Machine-learning estimates, not calculations

ordered Hf0.5Zr0.5O2 in #7, defect pair of a Cu-for-Hf substitution and a Ti-for-Hf substitution, modeled as an ordered alloy by ML-hybrid DFT (HSE06) => binding energy Eb (positive if bound) for Fermi level at the host's own trapped hole's level 0.23 eV
wurtzite AlN in P63mc, O on N's site next to Sn on Al's site by surrogate hybrid DFT (HSE06) (remark: shallow levels aren't counted) => transition level (0/+2) below Ec 2.52 eV
GeO2 (germanium(IV) oxide) in #136, migration of the B interstitial, rutile, q = +3 by estimated hybrid DFT (HSE06) => migration barrier 0.98 eV
C in Fd-3m, H on C's site next to a vacancy of C by ML-hybrid DFT (HSE06) (remark: shallow levels aren't counted) => double donor level (+1/+2) above Ev 0.08 eV
diamond-cubic Ge in Fd-3m, Bi on Ge's site next to interstitial Cl by ML-estimated hybrid DFT (HSE06) (remark: shallow levels aren't counted) => donor level (0/+1) above Ev 0.4 eV
molybdenite (moly disulfide) in #194, defect pair of an As-for-S substitution and a Mg-for-Mo substitution by ML-hybrid DFT (HSE06) => binding energy Eb (positive if bound) for (As_S–Mg_Mo)^{0} from As_S^{0} + Mg_Mo^{0} 1.07 eV
HfO2 in Pca21, C on O's site next to interstitial Be by estimated hybrid DFT (HSE06) (remark: shallow levels aren't counted) => transition level (−4/−2) above Ev 5.82 eV
cubic scandium sesquioxide in #206, defect pair of a Br-for-O substitution and a La-for-Sc substitution by ML-estimated hybrid DFT (HSE06) => binding energy Eb (positive if bound) for (Br_O–La_Sc)^{+2} from Br_O^{+1} + La_Sc^{+1} 0.27 eV
Y3Al5O12 in Ia-3d, Co migration by the interstitial mechanism, garnet, charge +1 by ML-predicted hybrid DFT (HSE06) => migration barrier 0.67 eV
4H-carborundum, defect pair of a B-for-C substitution and Cl at an interstitial site by ML-estimated hybrid DFT (HSE06) => binding energy Eb (positive if bound) for Fermi energy at the valence band edge 1.68 eV
3C-gallium monophosphide, defect pair of a Li-for-Ga substitution and K at an interstitial site by ML-hybrid DFT (HSE06) => binding energy Eb (positive if bound) for (Li_Ga–K_i)^{-1} from Li_Ga^{-2} + K_i^{+1} 1.12 eV
CdTe (cadmium(II) telluride) in #216, migration of the C interstitial, zinc-blende, q = +2 by surrogate DFT (r2SCAN) => migration barrier 0.79 eV
cubic Y2O3 in Ia-3, Si on Y's site next to interstitial Li by estimated hybrid DFT (HSE06) (remark: shallow levels aren't counted) => triple acceptor level (−3/−2) above Ev 5.6 eV
beta-trisilicon tetranitride in #176, defect pair of a Ge-for-Si substitution and a Mn-for-Si substitution by ML-predicted hybrid DFT (HSE06) (remark: shallow levels aren't counted) => donor level (0/+1) above Ev 1.24 eV
monoclinic zirconium(IV) oxide in #14, defect pair of an As-for-Zr substitution and a Fe-for-Zr substitution by surrogate hybrid DFT (HSE06) (remark: shallow levels aren't counted) => triple donor level (+2/+3) above Ev 0.08 eV
wurtzite ZnO in P63mc, C on O's site next to a vacancy of Zn by ML-predicted hybrid DFT (HSE06) => binding energy Eb (positive if bound) for Fermi energy at the valence band edge 6.03 eV
Si2N2O (disilicon dinitride oxide) in #36, defect pair of a Ge-for-Si substitution and a W-for-Si substitution by estimated hybrid DFT (HSE06) (remark: shallow levels aren't counted) => donor level (0/+1) above Ev 2.85 eV
elemental silicon-I, defect pair of a substitutional Ag impurity and a substitutional Bi impurity by ML-estimated hybrid DFT (HSE06) (remark: shallow levels aren't counted) => acceptor level (−1/0) above Ev 0.74 eV
TiO2 (titanium(IV) oxide) in #141, migration of the Ta interstitial, anatase, q = +5 by estimated DFT (r2SCAN) => migration barrier 2.34 eV
cubic calcium difluoride, defect pair of a N-for-F substitution and a Te-for-F substitution by surrogate hybrid DFT (HSE06) (remark: shallow levels aren't counted) => acceptor level (−1/0) above Ev 4.77 eV
rutile tin(IV) oxide, defect pair of a Ti-for-Sn substitution and a Sn vacancy by ML-estimated hybrid DFT (HSE06) => binding energy Eb (positive if bound) for (Ti_Sn–V_Sn)^{+2} from Ti_Sn^{+2} + V_Sn^{0} 1.77 eV
theta-aluminum(III) oxide, defect pair of a C-for-Al substitution and a N-for-O substitution by ML-hybrid DFT (HSE06) => binding energy Eb (positive if bound) for (C_Al–N_O)^{+4} from C_Al^{+1} + N_O^{+3} 1.39 eV
NiSi (nickel monosilicide) in #62, diffusion of the Pt_Si-V_Si complex, orthorhombic by estimated DFT (r2SCAN) => migration barrier 1.89 eV
bixbyite diindium trioxide, defect pair of a Ta-for-In substitution and a W-for-In substitution by estimated hybrid DFT (HSE06) => binding energy Eb (positive if bound) for (Ta_In–W_In)^{+5} from Ta_In^{+2} + W_In^{+3} -1.73 eV